Estimates, from a fitted model

# ML-estimated Young's modulus [GPa]; ML-estimated Debye temperature [kelvins]; ML-estimated bulk modulus [GPa]
La₀.₉₇Y₁.₀₃Zr₂O₇ (space group Fd3̄m, cubic) 220, 538, 163
MgCoSi 160, 482, 94
AuGe₂ 90, 238, 94
Ta₀.₃₃Fe₀.₁₈₇Ru₀.₀₃₃Al₀.₄₅ 270, 418, 189
Ti7Nb3O7N3 310, 586, 222
Ti3C2In3N2 180, 400, 142
Ti₂Zr₃O₂S₃ 200, 431, 153
ZrPb₂ 90, 195, 80
LaHfSc₁₀ 73, 280, 55
Ta₀.₇₅V₀.₂₅C 501, 621, 327
K4CoO3 34, 263, 37.7
In₀.₉₈₃Ni₂.₀₀₇Mn₀.₀₀₈₈Ce₀.₀₀₀₂ 130, 290, 150
SrLi₃Tm₃CdGe₄ 110, 305, 63
TiB₁.₇₇₃Mn₀.₁₉₇ 480, 982, 229
TaN₂ 506, 553, 355
POs₂ 300, 358, 318
TiC₀.₁₃₅₈Si₀.₀₀₄₂O₀.₇₇ 280, 649, 208
Ru₀.₆Au₀.₄ 240, 326, 230
TiHfMoC₃ 460, 658, 265
SnH16Se3O7 22, 260, 16.7
TbAl₁₀Co₂ 180, 495, 100
Co₂.₇₈Nb₀.₂₂ 220, 435, 186
Cs₃SiMoS₄ 25, 156, 18.9
Co₀.₆Pt₀.₄ 230, 334, 220